ML estimates for known or invented materials (not first-principles results):

Calculations on Au(001) on Ta2Si(101) with ML-r²SCAN+rVV10 yield a film–substrate separation of 1.80 Å.